Estimated by a model fitted to DFT

compound & method & remark & work of separation [J/m²] \\
\hline
AlSb(100) with a Zr(10$\bar{1}$0) overlayer & ML-predicted r2SCAN+rVV10 & this method failed a lab check: work of separation & 2.9 \\
film of TiAl(101) on β-NaFeO2-type LiGaO$_2$(010) & ML-predicted r2SCAN+rVV10 & this method failed a lab check: a work of adhesion's change between two substrates & 2.32 \\
Li$_2$PdO$_2$(001) with an Ag$_3$Sn(001) overlayer & ML-predicted r2SCAN+rVV10 & this method failed a lab check: work of separation & 0.55 \\
Fm-3m Co2FeAl(110) on P42/n Hf3Ge(110) & ML-predicted r2SCAN+rVV10 & - & 4.09 \\
YPd$_3$(111) with a ThRh$_3$(111) overlayer & ML-predicted r2SCAN+rVV10 & - & 3.73 \\
TiO$_2$(112) [I4$_1$/amd] with a CaGeN$_2$(001) overlayer & ML-predicted r2SCAN+rVV10 & - & 2.51 \\
film of NiAl(110) on orthorhombic perovskite-type LaInO$_3$(010) & ML-predicted r2SCAN+rVV10 & this method failed a lab check: a work of adhesion's change between two substrates & 2.4 \\
Cmcm CaTi2O4(021) on I41md NbAs(001) & ML-predicted r2SCAN+rVV10 & - & 3.27 \\
Sr$_2$Nb$_2$O$_7$(010) with a BaNb$_4$O$_6$(001) overlayer & ML-predicted r2SCAN+rVV10 & this method failed a lab check: work of separation & 1.15 \\
I4/mcm Zr2Si(211) on P-62m TaN(10-11) & ML-predicted r2SCAN+rVV10 & - & 3.9 \\
NiSb$_2$(010) with a Sb(0001) overlayer & ML-predicted r2SCAN+rVV10 & - & 0.53 \\
film of Pt(111) on Al-terminated 211 MAX-type Nb$_2$AlC(0001) & ML-predicted r2SCAN+rVV10 & this method has passed no lab check, and failed one on pairs that react & 5.16 \\
TaRu(110) with an YPt$_3$(110) overlayer & ML-predicted r2SCAN+rVV10 & - & 5.02 \\
IrGe(011) with a ThN(100) overlayer & ML-predicted r2SCAN+rVV10 & - & 2.77 \\
OsAs$_2$(010) with a Pt$_3$Si(11$\bar{1}$) overlayer & ML-predicted r2SCAN+rVV10 & this method failed a lab check: work of separation & 2.47 \\
Pb(111) on VSi-ended V3Si(001) (A15 structure) & ML-predicted r2SCAN+rVV10 & this method has passed no lab check, and failed one on pairs that react & 2.09 \\
Pbcn W2C(101) on Fm-3m InTe(110) & ML-predicted r2SCAN+rVV10 & - & 2.25 \\
K(100) with a MoP(0001) overlayer & ML-predicted r2SCAN+rVV10 & - & 1.65 \\
Ti$_2$O$_3$(0001) with a LuMg(100) overlayer & ML-predicted r2SCAN+rVV10 & - & 2.52 \\
Fm-3m Ir(110) on P21/m MoTe2(001) & ML-predicted r2SCAN+rVV10 & - & 1.91 \\
Zr$_2$Ni(101) with a Sc$_2$C(01$\bar{1}$1) overlayer & ML-predicted r2SCAN+rVV10 & - & 2.65 \\
Ti$_3$AlN(100) with a HfH$_2$(101) overlayer & ML-predicted r2SCAN+rVV10 & - & 2.73 \\
Pm-3m PrHg(110) on Fm-3m ZrB12(100) & ML-predicted r2SCAN+rVV10 & - & 2.85 \\
ScNi$_2$(110) with a MoC(11$\bar{2}$0) overlayer & ML-predicted r2SCAN+rVV10 & - & 4.5 \\